Predictions of a model fitted to DFT:

At the ML-r2SCAN level, La6ZnSnN6 (R-3m) shows a compression modulus of 101 GPa. At the ML-r2SCAN+rVV10 with HSE06 band edges level, 4H SiC(0001)B deposited on monoclinic CuNbO3(111) shows a barrier height for holes going from SiC to CuNbO3 of 0.2 eV. According to ML-r2SCAN+rVV10, the tetragonal PbTiO3(100)/tetragonal ZnGa2S4(100) interface (remark: this method failed a lab check) has a work of interfacial separation of 0.3 J/m². At the ML-r2SCAN level, Zr2GeSi3 (C2221, orthorhombic) shows an electron-phonon resistivity at 300 K of 15 μΩ cm. According to ML-r2SCAN with HSE06 band edges, a B_N center in Ba2VN3 (Cmce, orthorhombic) (growth conditions giving the lowest defect formation energy) (remark: further charges may be stable) has an energy of defect formation with the Fermi level at the gap centre of 2.7 eV. At the ML-r2SCAN level, Mg12As7PO24 (P21) shows an electron band mass of 2.2 m₀. According to ML-r2SCAN+rVV10, from the Fermi surface, PaBaF (R3m, rhombohedral) has an average plasma frequency ωp of 1.8 eV. According to ML-HSE06+SOC, the junction between Mg0.125Cd0.1875Zn0.6875O and ZnO grown on GaN(0001) (remark: this method failed a lab check) has a barrier height for holes going from Mg0.125Cd0.1875Zn0.6875O to ZnO of 0.0 eV.